Approximate values from a learned model for real and hypothetical materials:

When rhombohedral Ni2YSbO6 (No. 146) is calculated with ML-r2SCAN+U, the estimated logarithmic volume derivative of the minimum direct bandgap is -3.21 eV.
We ran ML-r2SCAN on Hf2NaAg3(CN)6 (P-31m) and found that its estimated logarithmic volume derivative of the minimum direct bandgap is 4.19 eV.
We ran ML-r2SCAN+rVV10 on monoclinic InAsS4 (No. 10) and found that its estimated logarithmic volume derivative of the minimum direct bandgap is 0.89 eV.
We ran ML-r2SCAN+rVV10 on triclinic Ti4H10BaN8O6 (No. 2) and found that its estimated logarithmic volume derivative of the minimum direct bandgap is 0.79 eV.
When monoclinic Ca3NbO5 (No. 12) is calculated with ML-r2SCAN, the estimated logarithmic volume derivative of the minimum direct bandgap is 1.09 eV.
We ran ML-r2SCAN on NaAgSiF6 (P21/c) and found that its estimated logarithmic volume derivative of the minimum direct bandgap is -0.37 eV.
We ran ML-r2SCAN+rVV10 on trigonal MgFe2H8 (No. 164) and found that its estimated logarithmic volume derivative of the minimum direct bandgap is 0.27 eV.
When Al8As3PN4 (Fdd2) is calculated with ML-r2SCAN+rVV10, the estimated logarithmic volume derivative of the minimum direct bandgap is 1.43 eV.
When monoclinic MnMo2Se3S4 (No. 7) is calculated with ML-r2SCAN+rVV10, the estimated logarithmic volume derivative of the minimum direct bandgap is 0.22 eV.
When orthorhombic Ba2La2SnMnO8 (No. 38) is calculated with ML-r2SCAN+U, the estimated logarithmic volume derivative of the minimum direct bandgap is 2.10 eV.
We ran ML-r2SCAN on RbTiF5 (Imma) and found that its estimated logarithmic volume derivative of the minimum direct bandgap is -0.62 eV.
We ran ML-r2SCAN+rVV10 on InAlO2 (Pna21) and found that its estimated logarithmic volume derivative of the minimum direct bandgap is 1.37 eV.
When Ca2MgS3 (Pnma) is calculated with ML-r2SCAN, the estimated logarithmic volume derivative of the minimum direct bandgap is 2.13 eV.
When triclinic C4H10ZnN2O5 (No. 2) is calculated with ML-r2SCAN+rVV10, the estimated logarithmic volume derivative of the minimum direct bandgap is 0.24 eV.
When trigonal K2NaAg3(CN)6 (No. 162) is calculated with ML-r2SCAN, the estimated logarithmic volume derivative of the minimum direct bandgap is 3.27 eV.
We ran ML-r2SCAN on trigonal RbNaHfF6 (No. 163) and found that its estimated logarithmic volume derivative of the minimum direct bandgap is -2.86 eV.
When orthorhombic SrGa2O3S (No. 44) is calculated with ML-r2SCAN, the estimated logarithmic volume derivative of the minimum direct bandgap is -2.59 eV.
When monoclinic Nb5AgPb4O16 (No. 8) is calculated with ML-r2SCAN, the estimated logarithmic volume derivative of the minimum direct bandgap is 2.68 eV.
When MoN2Br2 (P-1) is calculated with ML-r2SCAN+rVV10, the estimated logarithmic volume derivative of the minimum direct bandgap is 0.14 eV.
When alpha-SrCr2O4 is calculated with ML-r2SCAN+U, the estimated logarithmic volume derivative of the minimum direct bandgap is -1.31 eV.
When orthorhombic Sr2HgZn2Se5 (No. 44) is calculated with ML-r2SCAN+rVV10, the estimated logarithmic volume derivative of the minimum direct bandgap is -1.13 eV.
We ran ML-r2SCAN+rVV10 on monoclinic P7H11NO4 (No. 4) and found that its estimated logarithmic volume derivative of the minimum direct bandgap is 1.09 eV.
When trigonal Ac2PdPt3S8 (No. 156) is calculated with ML-r2SCAN, the estimated logarithmic volume derivative of the minimum direct bandgap is 0.75 eV.